Estimates, from a fitted model

Columns: ML-estimated electrical resistivity [μΩ cm]; ML-estimated rigidity modulus [GPa]
Co2Ir2O7: 47.0 77
Pt2In5: 21.9 43.5
IrCdGd: 73 37.2
Sn2Cd2Sr: 43.0 14.9
CrB3Rh6: 79 89
Ta0.8Mo0.2: 21.6 76
Ni3O: 36.1 65
NiZrB: 70 106